Machine-learning estimates, not calculations

ML-estimated r2SCAN+rVV10 predicts that Fm-3m LaSe(100) on R-3m HgIn(10-14) has a work of separation W_sep of 1.3 J m⁻².